Estimates, from a fitted model

# ML-estimated formation enthalpy [eV atom⁻¹]; ML-estimated Debye temperature [kelvin]
Fe<sub>2</sub>O<sub>10</sub>Ta<sub>2</sub>W (Pbca) | -2.44 420
ClHoS | -2.48 220
Al<sub>3</sub>Ge<sub>5</sub>O | -0.47 350
NbAl<sub>1.68</sub>Cu<sub>0.32</sub> | -0.43 490
GeNiO<sub>3</sub> | -1.72 610
AgBa<sub>2</sub>I<sub>5</sub> | -1.66 130
LiSmMgO3 | -3.15 530
CF<sub>5</sub>Tl (Pnma) | -2.00 140
IrO<sub>8</sub>Rh<sub>4</sub> | -0.90 420
O<sub>5</sub>S<sub>2</sub> | -1.18 220
As<sub>5</sub>Ge<sub>4</sub> | -0.07 280
LiY5Se8 | -2.06 250
Ta6C5 | -0.73 510
F<sub>5</sub>Ga<sub>2</sub> (C2/c) | -2.83 360
Al<sub>5</sub>Fe<sub>2</sub>Hf<sub>2</sub>NaO<sub>15</sub> | -3.08 620
Eu<sub>2</sub>Te<sub>3</sub> | -1.57 170
C3Cs (I4/mcm) | 0.12 170
ClLuS | -2.43 210
CdF<sub>3</sub>Na (P6<sub>3</sub>/mmc) | -2.62 320
H<sub>3</sub>LiO<sub>5</sub>Se | -1.20 330
DyFeSn4 | -0.36 260
BCuF<sub>8</sub>Na<sub>3</sub> | -2.78 340
Cd0.1Ni0.9I2 | -0.35 140
TaBe12 | -0.15 850
manganese(I) chloride | -1.04 230
AsO<sub>5</sub>Ta | -2.26 370
Sn0.1TeIn0.9 | -0.39 170
Li2Zr6O13 | -3.57 520
NOSb | -0.48 230
Br<sub>6</sub>InRb<sub>3</sub> | -1.67 120
Pr2ZnO4 | -3.15 390
Be<sub>4</sub>CNi (F-43m) | -0.27 910